# Output of a DFT surrogate for materials that may not exist

A neutral copper vacancy defect in copper silver sulfide Cu2AgS3 in Cc, #9 (in the copper-rich limit) was studied in ML-r²SCAN, where its defect formation energy equals 1.61 eV. A neutral zinc vacancy defect in ZnGaAsS in R3m, #160 (in the zinc-rich limit) was studied in ML-r²SCAN, where its defect formation energy equals 2.64 eV. A neutral C vacancy in Hf5MoC6 in C2/m (C-rich) was studied in ML-r²SCAN, where its defect formation energy equals 0.63 eV. Within ML-r²SCAN, a neutral copper vacancy defect in La-Cu-Sn compound La2CuSn in P21/m, #11 (in the copper-rich limit) is found to have a defect formation energy of 0.45 eV. A neutral nitrogen vacancy defect in rubidium hafnium nitride RbHf3N4 in P63mc, #186 (in the nitrogen-rich limit) was studied in ML-r²SCAN, where its defect formation energy equals 3.92 eV. Within ML-r²SCAN, a neutral gallium vacancy defect in Ga-Al compound GaAl3 in R-3m, #166 (in the gallium-rich limit) is found to have a defect formation energy of 0.38 eV. A neutral phosphorus vacancy defect in rubidium potassium phosphide Rb3K3P2 in P3m1, #156 (in the phosphorus-rich limit) was studied in ML-r2SCAN+rVV10, where its defect formation energy equals 1.94 eV. A neutral gallium vacancy defect in Ga2BAs in I-42d, #122 (in the gallium-rich limit) was studied in ML-r²SCAN, where its defect formation energy equals 2.23 eV. A neutral beryllium vacancy defect in beryllium titanium oxide Be2TiO4 in C2/c, #15 (in the beryllium-rich limit) was studied in ML-r²SCAN, where its defect formation energy equals 8.18 eV. Within ML-r²SCAN, a neutral sulfur vacancy defect in La2GeS in R-3m, #166 (in the sulfur-rich limit) is found to have a defect formation energy of 5.22 eV. Within ML-r²SCAN, a neutral Pd vacancy in Sr5Sc2Pd17 in P-3m1 (Pd-rich) is found to have a defect formation energy of 0.52 eV. Within ML-r²SCAN, a neutral B vacancy in Mg8Ni4B in Fd-3m (B-rich) is found to have a defect formation energy of 0.99 eV. Within ML-r²SCAN, a neutral iron vacancy defect in Y-Fe-Al compound YFeAl4 in Pmma, #51 (in the iron-rich limit) is found to have a defect formation energy of 1.63 eV. A neutral Te vacancy in Ba2CdZnO2Te2 in P3m1 (Te-rich) was studied in ML-r²SCAN, where its defect formation energy equals 2.93 eV. Within ML-r²SCAN, a neutral manganese vacancy defect in SrMnPF in P4/nmm, #129 (in the manganese-rich limit) is found to have a defect formation energy of 2.70 eV. Within ML-r²SCAN, a neutral tin vacancy defect in Sn-Pd-Pt-Rh compound Sn8PdPt3Rh2 in R-3m, #166 (in the tin-rich limit) is found to have a defect formation energy of 1.65 eV.